Machine-learning estimates, not calculations

| Crystal | Space group | Case | Theory | Result |
|---|---|---|---|---|
| SiC | - | H(Si) diffusing via V(Si) [-2], 3C | surrogate HSE06 | migration barrier 4.66 eV |
| Al | Fm-3m | vacancy-mediated H_Al (V_Al partner), fcc | ML-estimated r2SCAN | migration enthalpy 0.74 eV |
| MgO | Fm-3m | Nb migration by the vacancy mechanism, rock-salt, on Mg's site, paired with a vacancy of Mg, charge +1 | ML-r2SCAN | long-range migration barrier 3.57 eV |
| TiO2 | P42/mnm | vacancy-mediated Cu_Ti (V_Ti partner) carrying total charge -6, rutile | surrogate r2SCAN | kinetic barrier to long-range diffusion 1.61 eV |